SrI4O9 (P4/n), (001) surface, from the bulk band edges by ML-r²SCAN+U → ionization energy 6.64 eV
ScMn₃W₃O₁₅ (P-1) by ML-r2SCAN meta-GGA → bulk modulus 127 GPa
Zr2Mo4Si3C3 (C2/c) by ML-r2SCAN meta-GGA → plasma frequency 3.04 eV
Y₆Fe₁₆Ga₇ (Fm-3m) by ML-r²SCAN, quasi-harmonic to first order → mean linear thermal expansion at 300 K by r2SCAN 10.4 10⁻⁶/K
Cu₂TcI₆ (R-3), (21-31) face by ML-r2SCAN meta-GGA → ionization energy 5.68 eV
InV₈N₉ (R-3m) by ML-r2SCAN meta-GGA → shear modulus 191 GPa
GaN/In₀.₃₁₂₅Al₀.₆₂₅Ga₀.₀₆₂₅N interface, (0001) orientation, at the in-plane lattice constant of ZnO by ML-HSE06 with spin–orbit coupling (remark: this method failed a lab check) → electron barrier from the first layer into the second -0.15 eV
Ca-terminated CaZrO₃(010)–Hf(0001) interface by ML-r²SCAN+rVV10 with HSE06 band edges → electron barrier 0.83 eV
CaMg11Cu (C2/m) by ML-r2SCAN meta-GGA → bulk modulus 40.0 GPa
Pu₃TlO (Pm-3m), (210) face by ML-r²SCAN+rVV10 → work function 3.03 eV
(HfO₂)₀.₄₆₄(SiO₂)₀.₄₃₁(Ta₂O₅)₀.₁₀₅ glass by ML-r2SCAN meta-GGA (remark: a learned potential made the glass) → static dielectric constant 10.5
NaCa₂GePO₇ (Cmcm), (010) face, from the bulk band edges by ML-HSE06 hybrid DFT → ionization energy 5.93 eV
Ca₂Cu₉Au (Immm) by ML-r2SCAN meta-GGA → formation energy -0.13 eV/atom
MoTc₄Si₃ (C2/m) by ML-r2SCAN meta-GGA → bulk modulus 271 GPa
Th₂AlFe₆B₃ (Imma), neutral vacancy on the aluminum sublattice, Al-rich limit by ML-r2SCAN meta-GGA → formation energy 2.48 eV
HfIr gate on amorphous Al₂O₃ by ML-r2SCAN meta-GGA (remark: a learned potential made the glass) → unrelaxed work of separation 3.23 J/m²
VNi8B2 (P-3m1) by ML-r2SCAN meta-GGA → predicted band gap 0.00 eV
Zr₃Ca (Immm), (105) face by ML-r2SCAN meta-GGA → work function 3.19 eV
MgFe2Pt (F-43m) by ML-r2SCAN meta-GGA → predicted band gap 0.00 eV
K6Si2O7 (P21/c) by ML-HSE06 hybrid DFT → electronic permittivity 2.35
Y₃Al₂Ga₈Si₅Pd₃ (P31m) by ML-r2SCAN meta-GGA → plasma frequency 3.54 eV
InAlP₂(001) with a MoIr overlayer by ML-r2SCAN meta-GGA → interface energy 0.87 J/m²
tetragonal magnesium orthotitanate, interstitial magnesium (Mgᵢ) diffusion, ion charge: 2, path: the easiest by ML-HSE06 on a learned potential's paths → migration barrier 0.24 eV
C₂₀H₁₂FeN₈Pt (Pmc2₁) by ML-r²SCAN+rVV10 → predicted band gap 1.40 eV